Approximate values from a learned model for real and hypothetical materials (not simulated directly):

| crystal | symmetry | theory | shear modulus [GPa] |
|---|---|---|---|
| Ru₄Bi₃Tm₉S₂₄ | Ima2 | ML-r2SCAN | 39.3 |